Estimates for ideal, clean interfaces

compound, functional, ideal work of separation [J/m²]
L10 MnPt(101)/cubic PmPo(100) stack, ML-estimated r2SCAN+rVV10, 2.09